ML estimates for real and hypothetical materials (not first-principles results):

When GdPtF7 [P21/c] is calculated with ML-r2SCAN, the effective mass of electrons is 7.3 m0. We ran ML-r2SCAN on rhombohedral CoF6Sb [R-3m] and found that its effective mass of electrons is 7.1 m0. We ran ML-r2SCAN+rVV10 on ScInSnF6 [P3m1] and found that its effective mass of electrons is 1.03 m0. We ran ML-r2SCAN+rVV10 on tetragonal HfK4Te4 [I-42m] and found that its effective mass of electrons is 1.61 m0. We ran ML-r2SCAN+rVV10 on monoclinic C26H18N4 [Cc] and found that its effective mass of electrons is 5.4 m0. When Mg7RhMo16O32 [I-42m] is calculated with ML-r2SCAN+U, the effective mass of electrons is 6.5 m0. When cubic MnO8W4Zn [Fd-3m] is calculated with ML-r2SCAN+U, the effective mass of electrons is 0.46 m0. When monoclinic Ba2Mg2O12Sn3Ti [Cm] is calculated with ML-HSE06 with spin-orbit coupling where it matters, over all directions, the effective mass of electrons is 0.52 m0. We ran ML-r2SCAN+rVV10 on orthorhombic Ag4Br8Cd5I12Sr3 [Pmn21] and found that its effective mass of electrons is 0.34 m0. We ran ML-r2SCAN on Na6La3Y4Np3O24 [P1] and found that its effective mass of electrons is 42 m0. When C12H16BiO7Nb [P-1] is calculated with ML-r2SCAN+rVV10, the effective mass of electrons is 7.2 m0. When monoclinic CsP2ScSe6 [Cm] is calculated with ML-r2SCAN+rVV10, the effective mass of electrons is 1.35 m0. We ran ML-r2SCAN+rVV10 on monoclinic Cs5Ga3Se7 [C2/m] and found that its effective mass of electrons is 0.48 m0. When trigonal CF2LaSc [P3m1] is calculated with ML-r2SCAN, the effective mass of electrons is 0.65 m0. When triclinic C20H12Cl2N2 [P-1] is calculated with ML-r2SCAN+rVV10, the effective mass of electrons is 4.9 m0. When monoclinic K2Pt(H2O2)(CN)4 [C2/c] is calculated with ML-r2SCAN, the effective mass of electrons is 0.54 m0. We ran ML-r2SCAN on TiSnO3 [R3c] and found that its effective mass of electrons is 2.76 m0. We ran ML-r2SCAN on cubic Al3C3Er [I23] and found that its effective mass of electrons is 0.42 m0. When tetragonal Gd2NiO4 [P42/ncm] is calculated with ML-r2SCAN+U, the effective mass of electrons is 0.96 m0. We ran ML-r2SCAN+rVV10 on CsKRbGdBr6 [Pc] and found that its effective mass of electrons is 45 m0. When triclinic C14H13NO3S [P-1] is calculated with ML-r2SCAN+rVV10, the effective mass of electrons is 7.4 m0. When hexagonal As2CrO7Tl [P63] is calculated with ML-r2SCAN+U, the effective mass of electrons is 1.54 m0. We ran ML-r2SCAN+rVV10 on monoclinic C12H13Br2OP [Cc] and found that its effective mass of electrons is 5.3 m0. We ran ML-r2SCAN+rVV10 on Mg8Pb5O18 [P1] and found that its effective mass of electrons is 0.35 m0. We ran ML-r2SCAN+rVV10, without spin-orbit coupling, over all directions on orthorhombic CaMgO5Rh2 [Pnnm] and found that its effective mass of electrons is 1.16 m0. We ran ML-r2SCAN, over all directions on monoclinic Al2BiCu4PuS4Se4 [Cm] and found that its effective mass of electrons is 6.8 m0. When triclinic SrC4O4·3H2O [P-1] is calculated with ML-r2SCAN+rVV10, the effective mass of electrons is 5.1 m0. We ran ML-r2SCAN on PdP2 [C2/c] and found that its effective mass of electrons is 0.239 m0. When hexagonal Ge4LiP5 [P63/mmc] is calculated with ML-HSE06 with spin-orbit coupling where it matters, over all directions, the effective mass of electrons is 0.33 m0. We ran ML-r2SCAN+rVV10 on trigonal AlO6TeY [P312] and found that its effective mass of electrons is 0.62 m0. We ran ML-r2SCAN on orthorhombic Cu3PSe2Te2 [Cmm2] and found that its effective mass of electrons is 0.37 m0. When AlOF [R-3m] is calculated with ML-r2SCAN, the effective mass of electrons is 0.51 m0.